This document contains no calculations or measurements, only machine-learned estimates of what each named method would give. Some random noise has been added.

ML-predicted r2SCAN puts the dopant segregation energy (best interface site relative to the semiconductor interior, negative if the interface is preferred) for a single chlorine interstitial at the interface between CoSi and Si (110) (remark: an idealized interface) at -3.6 eV.
For the segregation energy of one tantalum atom in an interstitial position at the interface that Ge (110) forms with Sr5Ge3 (remark: an idealized interface), ML-predicted r2SCAN yields -2.53 eV.
For the dopant segregation energy for a single hafnium interstitial sitting between the Mg film and the SiGe (001) surface (remark: an idealized interface), the ML-predicted r2SCAN value is -2.71 eV.
[ML-predicted r2SCAN] The interface segregation energy for the boron-on-Si substitution where Sr meets Si (110) (remark: an idealized interface) is about -0.4 eV.
As for an interstitial gold atom at the junction of CaGe2 and Si (111) (remark: an idealized interface), the interface segregation energy with ML-predicted r2SCAN comes out at -1.65 eV.
The predicted best-site segregation energy (interface minus semiconductor interior) for a single nitrogen atom replacing Si at the Y2Au/Si (001) interface (remark: an idealized interface), using ML-predicted r2SCAN, is about -3.5 eV.
Modelling an extra carbon atom between lattice sites in the interfacial region of Hf5Ge3 (Mn5Si3 type)/SiGe (001) (remark: an idealized interface) with ML-predicted r2SCAN, one finds that the interface segregation energy is -2.4 eV.
